These calculated values have been blurred a little, so none is exact

approximate hybrid DFT (HSE06) gives Mg on Hf's site next to interstitial Li in monoclinic HfO2 (P21/c) a binding energy of the complex (positive = bound) for neutral pair from neutral constituents of 4.48 eV.

approximate hybrid DFT (HSE06) predicts that P on Si's site next to interstitial H in β-Si3N4 (P63/m) has a binding energy of the complex (positive = bound) for Fermi level at the valence band maximum of -0.42 eV.

approximate hybrid DFT (HSE06) gives a Mg-on-Al substitution complexed with a missing Al atom in α-Al2O3 (remark: Mg_Al–v_Al(-4) may not be converged; Mg_Al–v_Al can rearrange into a lower defect; v_Al can rearrange into a lower defect) a binding energy of the complex (positive = bound) for Fermi level at the conduction band minimum of -1.38 eV.

approximate hybrid DFT (HSE06) gives a N-on-Te substitution complexed with a missing Zn atom in zinc blende ZnTe (remark: N_Te–v_Zn can rearrange into a lower defect) a binding energy of the complex (positive = bound) for N_Te^-1 + v_Zn^-2 → (N_Te–v_Zn)^-3 of -1.27 eV.